Machine-learning estimates, not calculations

formula, functional, remark, result
tetragonal CdSnP2(110) with a cubic RuAl(110) overlayer, estimated r2SCAN+rVV10, this method failed a lab check: work of separation, work of separation per unit area 2.51 J m-2
tetragonal Rb2HgO2(101) with an orthorhombic PtGe2(110) overlayer, estimated r2SCAN+rVV10, this method failed a lab check: work of separation, work of separation per unit area 0.46 J m-2
tetragonal FeGa3(111) with a cubic YZn(111) overlayer, estimated r2SCAN+rVV10, this method failed a lab check: work of separation, work of separation per unit area 2.73 J m-2
rhombohedral Bi2Te3(0001) with a hexagonal V2AlC(0001) overlayer, estimated r2SCAN+rVV10, this method failed a lab check: work of separation, work of separation per unit area 2.59 J m-2
hexagonal Ni3N(0001) with a tetragonal RuO2(101) overlayer, estimated r2SCAN+rVV10, -, work of separation per unit area 2.86 J m-2
InSe(0001) [P6_3/mmc] with a cubic Mg2Sn(111) overlayer, estimated r2SCAN+rVV10, -, work of separation per unit area 0.41 J m-2
Pnma Ni2Ge(100) on P6/mmm YGa2(10-11), estimated r2SCAN+rVV10, -, work of separation per unit area 2.6 J m-2
W(110)–MoO3(100) interface, estimated r2SCAN+rVV10, this method failed a lab check: a work of adhesion's change between two substrates, interface separation energy 2.04 J m-2
cubic SrHg(110) with a cubic TaIr3(110) overlayer, estimated r2SCAN+rVV10, -, work of separation per unit area 3.2 J m-2
hexagonal Lu(10-10) with an orthorhombic PtGe2(110) overlayer, estimated r2SCAN+rVV10, -, work of separation per unit area 3.36 J m-2
Cmcm Nb2B3(111) on Pm-3m TiRu(111), estimated r2SCAN+rVV10, -, work of separation per unit area 4.07 J m-2
trigonal CaCd2P2(10-11) with a cubic Au(100) overlayer, estimated r2SCAN+rVV10, this method failed a lab check: work of separation, work of separation per unit area 1.39 J m-2